Compound; Symmetry; Case; Functional; Result
orthorhombic SrLa2Te4; #63; temperature: 300 K; ML-r2SCAN+rVV10; κ_lat without phonon-isotope scattering 1.0 W/mK
tetragonal Sc2Ti2O5Se2; #139; temperature: 300 K; ML-DFT (r2SCAN); κ_lat without phonon-isotope scattering 6 W/mK
tetragonal Ga2SeS2; #109; temperature: 300 K; ML-r2SCAN+rVV10; κ_lat without phonon-isotope scattering 5 W/mK
monoclinic PbSnP2S6; #4; -; ML-r2SCAN+rVV10; isotopically pure average lattice thermal conductivity at 300 K (r2SCAN, BTE) 0.6 W/mK